Input parameters for In4Co6Se15: ML-estimated high-frequency permittivity = 22.0

Under ambient conditions, ScTl0.8Na0.2S2 has an ML-estimated dielectric constant ε_∞ of 7.2.